Surrogate-model predictions

P-3m1 Ba3MgNb2O9(01-11) covered by P4/mmm PdHg(110) was studied in ML-predicted r²SCAN+rVV10 (remark: this method failed a lab check: work of separation), where its interface separation energy equals 0.71 J m⁻².
Within ML-predicted r²SCAN+rVV10, Pnma TcP3(100) covered by P-31m SrSb2O6(11-20) is found to have an interface separation energy of 1.91 J m⁻².
Within ML-predicted r²SCAN+rVV10, P-3m1 MgCl2(0001) covered by Fm-3m SrO(100) is found to have an interface separation energy of 0.24 J m⁻².
Fm-3m Pd(100) covered by P63/mmc Co(10-10) was studied in ML-predicted r²SCAN+rVV10, where its interface separation energy equals 3.55 J m⁻².
Within ML-predicted r²SCAN+rVV10, P4/nmm TaMoN(001) on P-3m1 Sb2Te(0001) is found to have an interface separation energy of 0.84 J m⁻².
Within ML-predicted r²SCAN+rVV10, Pnma Sr2Si(001) covered by Fd-3m PrPt2(100) (remark: this method failed a lab check: work of separation) is found to have an interface separation energy of 1.96 J m⁻².
Within ML-predicted r²SCAN+rVV10, La(001)/Mo2N(001) (remark: this method has passed no lab check, and failed one on pairs that react) is found to have a work of interfacial separation per unit area of 2.53 J m⁻².
Within ML-predicted r²SCAN+rVV10, I4/mcm AgAuF4(110) covered by Fm-3m Pd(100) (remark: this method failed a lab check: work of separation) is found to have an interface separation energy of 1.15 J m⁻².